Values estimated by a neural network for possibly hypothetical materials (not calculations)

cubic CaBe3N4 (Pm-3m, cubic) was studied in ML-r²SCAN, quasi-harmonic to first order, where its mean linear thermal expansion coefficient at 300 K from r2SCAN equals 10.0 ×10⁻⁶ K⁻¹.
hexagonal Zn2Ge (P6_3/mmc, hexagonal) was studied in ML-DFT-r2SCAN, where its average linear thermal expansivity at T = 300 K equals 22.9 ×10⁻⁶ K⁻¹.
tetragonal Ru2HfAl (P4/mmm, tetragonal) was studied in ML-r²SCAN, quasi-harmonic to first order, where its mean linear thermal expansion coefficient at 300 K from r2SCAN equals 7.2 ×10⁻⁶ K⁻¹.
Within ML-DFT-r2SCAN, tetragonal Hf2Mo (I4/mmm, tetragonal) is found to have an average linear thermal expansivity at T = 300 K of 6.9 ×10⁻⁶ K⁻¹.
Within ML-DFT-r2SCAN, Hf2TiN4 (P2/c) is found to have an average linear thermal expansivity at T = 300 K of 8.6 ×10⁻⁶ K⁻¹.
tetragonal ZnSnP2 (I-42d, tetragonal) was studied in ML-r²SCAN, quasi-harmonic to first order, where its mean linear thermal expansion coefficient at 300 K from r2SCAN equals 6.1 ×10⁻⁶ K⁻¹.
orthorhombic ZnSc3 (Cmcm, orthorhombic) was studied in ML-r²SCAN, quasi-harmonic to first order, where its mean linear thermal expansion coefficient at 300 K from r2SCAN equals 11.8 ×10⁻⁶ K⁻¹.
Within ML-r²SCAN, quasi-harmonic to first order, rhombohedral SrPtS3 (R-3, rhombohedral) is found to have a mean linear thermal expansion coefficient at 300 K from r2SCAN of 7.1 ×10⁻⁶ K⁻¹.
Within ML-r²SCAN, quasi-harmonic to first order, rhombohedral K2Li2GePtO6 (R3m, rhombohedral) is found to have a mean linear thermal expansion coefficient at 300 K from r2SCAN of 14.7 ×10⁻⁶ K⁻¹.
orthorhombic Ba2Lu2O5 (Ima2, orthorhombic) was studied in ML-DFT-r2SCAN, where its average linear thermal expansivity at T = 300 K equals 9.4 ×10⁻⁶ K⁻¹.
Within ML-r²SCAN, quasi-harmonic to first order, La3YTi4O14 (P-1) is found to have a mean linear thermal expansion coefficient at 300 K from r2SCAN of 9.9 ×10⁻⁶ K⁻¹.
orthorhombic V3In2O (F222, orthorhombic) was studied in ML-r²SCAN+rVV10, quasi-harmonic to first order, where its mean linear thermal expansion coefficient at 300 K from r2SCAN equals 12.2 ×10⁻⁶ K⁻¹.
Within ML-DFT-r2SCAN, hexagonal TaN (P-6m2, hexagonal) is found to have an average linear thermal expansivity at T = 300 K of 4.1 ×10⁻⁶ K⁻¹.
Within ML-r²SCAN, quasi-harmonic to first order, K3Ga6Cu3Si2S14 (P2/c) is found to have a mean linear thermal expansion coefficient at 300 K from r2SCAN of 17.3 ×10⁻⁶ K⁻¹.
Within ML-DFT-r2SCAN, orthorhombic BiFeO3 (Pna2_1, orthorhombic) is found to have an average linear thermal expansivity at T = 300 K of 9.4 ×10⁻⁶ K⁻¹.
tetragonal YAgSb2 (P4/nmm, tetragonal) was studied in ML-DFT-r2SCAN, where its average linear thermal expansivity at T = 300 K equals 16.2 ×10⁻⁶ K⁻¹.
orthorhombic Re4OsC (Pmm2, orthorhombic) was studied in ML-r²SCAN, quasi-harmonic to first order, where its mean linear thermal expansion coefficient at 300 K from r2SCAN equals 4.7 ×10⁻⁶ K⁻¹.
Within ML-r²SCAN, quasi-harmonic to first order, Ta3Ga3C (Fd-3m) is found to have a mean linear thermal expansion coefficient at 300 K from r2SCAN of 8.4 ×10⁻⁶ K⁻¹.
trigonal ScSi2O (P-31c, trigonal) was studied in ML-DFT-r2SCAN, where its average linear thermal expansivity at T = 300 K equals 7.1 ×10⁻⁶ K⁻¹.
Within ML-r²SCAN, quasi-harmonic to first order, Ru11CoAs12 (P3) is found to have a mean linear thermal expansion coefficient at 300 K from r2SCAN of 7.5 ×10⁻⁶ K⁻¹.
tetragonal RbSrLiRuS2O12 (P-4m2, tetragonal) was studied in ML-r²SCAN, quasi-harmonic to first order, where its mean linear thermal expansion coefficient at 300 K from r2SCAN equals 19.8 ×10⁻⁶ K⁻¹.
triclinic GeSiB2As4O13 (P1, triclinic) was studied in ML-r²SCAN, quasi-harmonic to first order, where its mean linear thermal expansion coefficient at 300 K from r2SCAN equals 8.2 ×10⁻⁶ K⁻¹.
trigonal Sc16Ga3PS10 (P-3, trigonal) was studied in ML-r²SCAN, quasi-harmonic to first order, where its mean linear thermal expansion coefficient at 300 K from r2SCAN equals 11.4 ×10⁻⁶ K⁻¹.
cubic Na2Ca3Al2F14 (I2_13, cubic) was studied in ML-r²SCAN+rVV10, quasi-harmonic to first order, where its mean linear thermal expansion coefficient at 300 K from r2SCAN equals 18.9 ×10⁻⁶ K⁻¹.
monoclinic Mg6Ti10Be9Si5 (P2_1, monoclinic) was studied in ML-r²SCAN, quasi-harmonic to first order, where its mean linear thermal expansion coefficient at 300 K from r2SCAN equals 10.0 ×10⁻⁶ K⁻¹.
Within ML-r²SCAN, quasi-harmonic to first order, GaSc2N3 (Immm) is found to have a mean linear thermal expansion coefficient at 300 K from r2SCAN of 10.0 ×10⁻⁶ K⁻¹.
Within ML-r²SCAN+rVV10, quasi-harmonic to first order, monoclinic Ba2Sb2O2Te3 (C2/m, monoclinic) is found to have a mean linear thermal expansion coefficient at 300 K from r2SCAN of 18.0 ×10⁻⁶ K⁻¹.
InGa2Se4 (P-3m1) was studied in ML-r²SCAN, quasi-harmonic to first order, where its mean linear thermal expansion coefficient at 300 K from r2SCAN equals 12.6 ×10⁻⁶ K⁻¹.
tetragonal In4Ge2O (I4/mmm, tetragonal) was studied in ML-DFT-r2SCAN, where its average linear thermal expansivity at T = 300 K equals 18.2 ×10⁻⁶ K⁻¹.
orthorhombic YCo4Al (Cmmm, orthorhombic) was studied in ML-DFT-r2SCAN, where its average linear thermal expansivity at T = 300 K equals 11.1 ×10⁻⁶ K⁻¹.
Y8In32CuRu3 (P-3m1) was studied in ML-r²SCAN, quasi-harmonic to first order, where its mean linear thermal expansion coefficient at 300 K from r2SCAN equals 15.3 ×10⁻⁶ K⁻¹.
triclinic ordered TiGe0.125Si0.875 (P-1, triclinic) was studied in ML-r²SCAN, quasi-harmonic to first order, where its mean linear thermal expansion coefficient at 300 K from r2SCAN equals 8.3 ×10⁻⁶ K⁻¹.